Surrogate-model predictions

BN [F-43m], Cu_B-H_i pair by ML-predicted HSE06 → energy gain upon Cu_B(0) + H_i(+1) → Cu_B–H_i(+1) 1.26 eV